Estimated by a model fitted to DFT

## Im-3m W(110)/R-3m RbPrSe<sub>2</sub>(10-11) interface
ML-r2SCAN+rVV10 results
remark: this method failed a lab check: work of separation
work of separation: 1.1 J/m²